Surrogate-model predictions

Formula & Method & Remark & Work of separation [J/m2] \\
\hline
Im-3m Ra(100) on P63/mmc Ti3SiC2(0001) & estimated r2SCAN+rVV10 & - & 1.8 \\
Pbcn FeAl3Si2(100) on Pnma LaBO3(011) & estimated r2SCAN+rVV10 & this method failed a lab check: work of separation & 1.1 \\